Machine-learning estimates (not calculations):

Formula	Space group	Method	E_vac − E_F [eV]
(110) monoclinic Au₃Ga₇Mn₆Th₂Sr₉ surface	Cm, No. 8	ML-DFT (r2SCAN)	2.57